Machine-learning estimates, not calculations

At the ML-estimated HSE06 level, Se occupying one N site as a nearest neighbour of the F_N substitutional defect in alpha-GaN shows a fixed-charge binding energy for F_N(+2) + Se_N(+1) → F_N–Se_N(+3) of -0.75 eV.
At the ML-HSE06 level, F replacing an O atom next to a Na_i interstitial in monoclinic HfO2 in P21/c shows a defect-pair binding energy for F_O(+1) + Na_i(+1) → F_O–Na_i(+2) of -0.17 eV.
According to ML-predicted HSE06, one F atom in an interstitial position as a nearest neighbour of Al at a site normally held by Si in 4H-SiC has a binding energy (attraction positive) for Al_Si(-1) + F_i(+1) → Al_Si–F_i(0) of 1.04 eV.
According to ML-HSE06, one H atom in an interstitial position adjacent to P on the O sublattice in monoclinic ZrO2 has a reaction energy gain for P_O(+5) + H_i(+1) → P_O–H_i(+6) of -0.29 eV.
According to ML-HSE06, the Li_Al-N_O complex in α-Al2O3 in R-3c has a reaction energy gain for Li_Al(0) + N_O(+1) → Li_Al–N_O(+1) of 3.28 eV.
At the ML-predicted HSE06 level, an arsenic atom occupying a silicon site paired with a cobalt atom at an interstitial site in c-Si shows a binding energy (positive if they attract) (As_Si(+1) + Co_i(+1) → As_Si–Co_i(+2)) of -0.51 eV.
At the estimated HSE06 level, the first-neighbour pair formed by a single Na atom replacing Zn and the P_O substitutional defect in wurtzite ZnO in P63mc shows a binding energy (positive if they attract) (Fermi level at the conduction band's bottom) of -0.94 eV.
According to surrogate HSE06, substitutional Y on the Al site in the first coordination shell of one Ag atom in place of a host Al atom in wurtzite AlN has an energy lowering upon pairing, Ag_Al(+1) + Y_Al(0) → Ag_Al–Y_Al(+1) of 0.16 eV.
According to ML-predicted HSE06, a complex of a Be_Mo substitution and a Ti_Mo substitution in bulk 2H-MoS2 has a binding energy of the neutral pair of 0.63 eV.